These calculated values have been blurred a little, so none is exact

HfO2 in Pca21, C on O's site next to Mg on Hf's site | approximate hybrid DFT (HSE06) (remark: C_O–Mg_Hf(-2) has rearranged away from the named sites; the host may rearrange around C_O–Mg_Hf(-2)) | transition level ε(4−/2−) measured from the VBM: 3.25 eV